Task: estimate the ML-r²SCAN+rVV10 result for the aluminum indium bismuth antimonide Al5In4BiSb8 (space group R3m).
Answer: formation enthalpy -0.2 eV atom⁻¹